Estimates for ideal, clean interfaces

1. B$_{27}$-TiB(001)/cubic VN(100) interface: estimated r2SCAN+rVV10 ideal work of separation 4.38 J/m2
2. orthorhombic AlInN$_{2}$(010) [wurtzite (10-10)]/orthorhombic BiVO$_{4}$(010) interface: estimated r2SCAN+rVV10 ideal work of separation 1.12 J/m2
3. cubic V$_{3}$Sn(100)/TaN(11$\bar{2}$0) [P$\bar{6}$m2] interface: estimated r2SCAN+rVV10 ideal work of separation 4.53 J/m2
4. lithium metasilicate-structured Li$_{2}$SiO$_{3}$(100) covered by Mg(0001): estimated r2SCAN+rVV10 (remark: this method failed a lab check: a work of adhesion's change between two substrates) ideal work of separation 0.46 J/m2
5. tetragonal YSi$_{2}$(103)/tetragonal Sr$_{3}$Ti$_{2}$O$_{7}$(001) interface: estimated r2SCAN+rVV10 (remark: this method failed a lab check: work of separation) ideal work of separation 0.89 J/m2
6. rhombohedral Ni$_{3}$C(11$\bar{2}$3)/cubic Ar(110) interface: estimated r2SCAN+rVV10 (remark: this method failed a lab check: work of separation) ideal work of separation 0.2 J/m2
7. bcc Mo(110)/cubic GaN(110) interface: estimated r2SCAN+rVV10 (remark: this method failed a lab check: work of separation) ideal work of separation 3.39 J/m2
8. tetragonal PaAs$_{2}$(001)/rock-salt TbN(100) interface: estimated r2SCAN+rVV10 (remark: this method failed a lab check: work of separation) ideal work of separation 1.13 J/m2